Sc2Ni12As7 [P-6] by ML-DFT (r2SCAN) => optical reflectivity R at 633 nm 49.9 %